Surrogate-model predictions for known or invented materials (not simulated directly):

Calculations on Ti3O3N2 in Cm with ML-DFT (r2SCAN) yield a largest clamped film e31f of 0.69 C/m².